These calculated values have been blurred a little, so none is exact.

The approximate r2SCAN segregation energy (from the interior of GaN) for scandium sitting on aluminum or gallium sites where the AlN layer meets the underlying GaN(0001) (0.71 × 10¹⁴ atoms per square centimeter) is about -0.3 eV.
Based on approximate r2SCAN, the free energy of segregation to grain boundaries for Se in hcp Co at 600 K is estimated at about -0.2 eV.
Based on approximate HSE06, the metastable transition level above valence band (+2/+1) for the Ti-H pair (Ti_{Al}–H_{i}) in w-aluminium nitride is estimated at about 2.6 eV.
Within the approximate r2SCAN approximation, the energy relative to the main interface site (in place of Ge, in the second atomic layer of Ge) for substitutional Si on the Ge site at the GaAs/Ge(110) interface (1.46 × 10¹⁴ atoms per square centimeter) takes the value about 0.00 eV.
Based on approximate r2SCAN+rVV10 with HSE06 band edges, the electron barrier from the lower sheet into the upper for monolayer PtTeSe stacked on monolayer SnS is estimated at about -0.63 eV.
For the bixbyite Dy2O3(110)/cubic MgS(100) heterointerface (remark: 4f levels left out), we find the approximate r2SCAN+rVV10 with HSE06 band edges conduction offset (film less substrate) to be -0.14 eV.
Modelling migration of the As interstitial in germanium oxide (P3121, α-quartz, +3 charge state) with approximate r2SCAN, one finds that the upper bound on the migration barrier (in all three dimensions) is about 0.96 eV.
Turning to N on O's site next to a vacancy of Al in alpha-Al2O3 (R-3c) (remark: N_O–v_Al can rearrange into a lower defect), the approximate HSE06 transition level above valence band (0/-1) amounts to about 2.27 eV.
The value we adopt for the approximate HSE06 (Ansatz, on a learned potential's structure, mesh ang: 32) segregation energy per defect of a Σ27(115) iridium grain boundary (second variant) with hydrogen replacing the host atom at the small-volume site is -0.78 eV.
Approximate HSE06 predicts the conduction band offset (Si less Si0.75Ge0.25) for the interface of Si on Si0.75Ge0.25(001) (remark: the alloy is an ordered stand-in) to be -0.02 eV.
Using approximate r2SCAN (Ansatz, on VASP's structure), we find that the shift of the electron barrier for Ga for Si in plane 1 (site 1, with 2 Ge and 2 Si as neighbours) at a contact of amorphous Ti0.50(Si,Ge)0.50 on Si0.5Ge0.5, sample 13 is about 0.1 eV.
If approximate HSE06 is used for the F-Sr pair (F_{O}–Sr_{Hf}) in monoclinic hafnium dioxide (remark: the host may rearrange around F_O–Sr_Hf(+1)), the resulting transition level above valence band (+1/-1) is about 1.51 eV.
